Estimated by a model fitted to DFT

Formula & Theory & Remark & Work of separation W$_{sep}$ [J/m2] \\
\hline
cubic TaIr$_3$(111) on a hexagonal Zr(0001) substrate & ML-predicted r2SCAN+rVV10 & - & 5.26 \\
WC-type ZrTe(11$\bar{2}$0) on a cubic Pd$_3$Sn(100) substrate & ML-predicted r2SCAN+rVV10 & - & 2.6 \\
cubic Ir(110) on a tetragonal Cr$_5$B$_3$(101) substrate & ML-predicted r2SCAN+rVV10 & - & 5.81 \\
orthorhombic AgCu$_2$PS$_4$(110) on a tetragonal PtS(110) substrate & ML-predicted r2SCAN+rVV10 & - & 0.78 \\
Zr(0001) on TaB(111) (CrB structure) & ML-predicted r2SCAN+rVV10 & this method has passed no lab check, and failed one on pairs that react & 4.72 \\
hexagonal YCu$_5$(0001) on a bcc Cs(111) substrate & ML-predicted r2SCAN+rVV10 & - & 0.84 \\
NaCl-type InTe(100) on an orthorhombic GeS(100) substrate & ML-predicted r2SCAN+rVV10 & this method failed a lab check: work of separation & 0.42 \\
Fm-3m Co2MnAl(111) on I4/mcm Ni2B(101) & ML-predicted r2SCAN+rVV10 & - & 4.57 \\
trigonal Ni$_2$In$_3$(0001) on a tetragonal Pd$_4$Se(110) substrate & ML-predicted r2SCAN+rVV10 & - & 3.51 \\
P21/c Pd7Se2(10-1) on P21/m ZrS3(001) & ML-predicted r2SCAN+rVV10 & this method failed a lab check: work of separation & 0.91 \\
cubic Ar(100) on a rhombohedral LiRhO$_2$(0001) substrate & ML-predicted r2SCAN+rVV10 & - & 0.13 \\
cubic Mo$_3$Si(111) on a tetragonal CuAu(001) substrate & ML-predicted r2SCAN+rVV10 & - & 3.94 \\